Estimated by a model fitted to DFT

Task: estimate the ML-estimated HSE06 result for Cr at an interstitial site and interstitial Ni side by side in β-Ga2O3 (remark: shallow levels aren't counted).
Answer: charge transition level (+5/+4) below the conduction band minimum 3.3 eV

Task: estimate the ML-HSE06 result for Be on La's site next to Sc on La's site in hexagonal La2O3 (remark: shallow levels aren't counted).
Answer: transition level below conduction band (-1/-3) 0.28 eV

Q: What does ML-predicted HSE06 give for one Ag atom in place of a host Zr atom and substitutional Nb on the Zr site side by side in ZrSiO4 (space group I41/amd) (remark: shallow levels aren't counted)?
A: The -2/-3 transition level relative to the CBM (downward) is 1.72 eV.

Q: What does surrogate HSE06 give for a nearest-neighbor pair of Si replacing a C atom and Ag replacing a C atom in C (space group Fd-3m) (remark: shallow levels aren't counted)?
A: The energy of the +1/0 transition below the conduction band bottom is 4.19 eV.

Task: estimate the surrogate HSE06 result for the Cu_i defect directly beside Cl at a site normally held by O in anatase TiO2 (space group I41/amd) (remark: shallow levels aren't counted).
Answer: ε(+3/+2) measured down from the conduction band edge 1.79 eV

Task: estimate the ML-predicted HSE06 result for a vacancy on the Al site beside Ba in place of one Al atom in sapphire (Al2O3) (remark: shallow levels aren't counted).
Answer: E_C − ε(0/-1) 6.7 eV

Task: estimate the estimated HSE06 result for a nearest-neighbor pair of an extra, interstitial Co atom and Mo replacing an In atom in bixbyite In2O3 (remark: shallow levels aren't counted).
Answer: CBM-referenced depth of ε(+3/+2) 0.79 eV

Q: What does surrogate HSE06 give for the Mg_Si-O_N pair in orthorhombic Si2N2O (remark: shallow levels aren't counted)?
A: The transition level below conduction band (+1/0) is 6.02 eV.

Task: estimate the ML-estimated HSE06 result for the C_O-Si_Be pair in wurtzite BeO (remark: shallow levels aren't counted).
Answer: ε(+1/0) measured down from the conduction band edge 6.1 eV

Q: What does estimated HSE06 give for In on B's site next to a vacancy of B in cubic BN (remark: shallow levels aren't counted)?
A: The 0/-1 thermodynamic level below the CBM is 3.78 eV.

Q: What does ML-predicted HSE06 give for one Sb atom in place of a host Ge atom directly beside one C atom in place of a host Ge atom in diamond-cubic Ge (space group Fd-3m) (remark: shallow levels aren't counted)?
A: The +1/0 thermodynamic level below the CBM is 0.11 eV.

Task: estimate the ML-estimated HSE06 result for a Be atom at an interstitial site beside Ga in place of one Zr atom in monoclinic ZrO2 (space group P21/c) (remark: shallow levels aren't counted).
Answer: transition level below conduction band (-1/-2) 0.03 eV

Q: What does ML-predicted HSE06 give for a nearest-neighbor pair of the Hf vacancy and Al on the Zr site in Hf0.5Zr0.5O2 in hafnia's polar orthorhombic form, with Hf and Zr in alternate (001) planes (remark: shallow levels aren't counted)?
A: The energy of the -1/-3 transition below the conduction band bottom is 3.69 eV.

Task: estimate the ML-DFT-HSE06 result for a complex of vanadium at an interstitial site and molybdenum-site beryllium in 2H-molybdenum disulfide (space group P6₃/mmc, #194) (remark: shallow levels aren't counted).
Answer: (-/0) level's depth below the conduction band minimum 1.03 eV

Task: estimate the ML-predicted HSE06 result for a complex of the Ni_i defect and P on the O sublattice at nearest-neighbour separation in bixbyite Y2O3 (remark: shallow levels aren't counted).
Answer: transition level below conduction band (+5/+4) 4.13 eV

Task: estimate the estimated HSE06 result for the 1NN complex of substitutional C on the Si site with an interstitial Fe atom in 4H-SiC (remark: shallow levels aren't counted).
Answer: transition level below conduction band (+1/0) 0.75 eV

Q: What does ML-predicted HSE06 give for Ga on As's site next to Na on Ga's site in cubic GaAs (remark: shallow levels aren't counted)?
A: The -1/-2 level below the conduction band minimum is 0.53 eV.

Q: What does surrogate HSE06 give for a nearest-neighbor pair of an extra, interstitial N atom and Ca replacing a Si atom in α-quartz SiO2 (remark: shallow levels aren't counted)?
A: The transition level below conduction band (0/-1) is 4.81 eV.

Q: What does ML-HSE06 give for a complex of Ba in place of one Hf atom and Sc on the Si site in hafnon, HfSiO4 (remark: shallow levels aren't counted)?
A: The transition level below conduction band (+1/0) is 6.83 eV.

Task: estimate the surrogate HSE06 result for indium in place of one silicon atom beside substitutional aluminum on the silicon sublattice in β-Si3N4 (remark: shallow levels aren't counted).
Answer: -1/-2 level below the conduction band minimum 4.25 eV

Q: What does estimated HSE06 give for C on Sb's site next to Na on Ga's site in cubic GaSb (remark: shallow levels aren't counted)?
A: The -2/-3 thermodynamic level below the CBM is 0.35 eV.

Task: estimate the ML-HSE06 result for La on W's site next to interstitial Co in bulk 2H-WSe2 (remark: shallow levels aren't counted).
Answer: 0/-1 transition level relative to the CBM (downward) 0.81 eV

Q: What does ML-estimated HSE06 give for a Li atom at an interstitial site beside B substituting for Al in wurtzite AlN (remark: shallow levels aren't counted)?
A: The +1/-1 thermodynamic level below the CBM is 0.4 eV.

Task: estimate the estimated HSE06 result for Ca on the Cu site next to Sn in place of one Cu atom in Cu2O (space group Pn-3m) (remark: shallow levels aren't counted).
Answer: E_C − ε(+2/+1) 0.98 eV

Q: What does estimated HSE06 give for Pd at a site normally held by Si directly beside substitutional Sc on the Si site in silicon (remark: shallow levels aren't counted)?
A: The CBM-referenced depth of ε(0/-1) is 0.41 eV.

Q: What does ML-predicted HSE06 give for a complex of an empty N lattice site and an empty N lattice site at nearest-neighbour separation in wurtzite GaN (space group P63mc) (remark: shallow levels aren't counted)?
A: The charge transition level (+2/+1) below the conduction band minimum is 0.8 eV.

Task: estimate the ML-HSE06 result for lanthanum on the hafnium site next to a vacancy on the hafnium site in monoclinic HfO2 (remark: shallow levels aren't counted).
Answer: transition level below conduction band (0/-1) 4.57 eV